formula; space group; theory; result
YMgSiPt6W9; R-3m; ML-r²SCAN; predicted band gap 0.00 eV
InLu2SbO8; Cmmm; ML-r²SCAN; static dielectric constant 13.9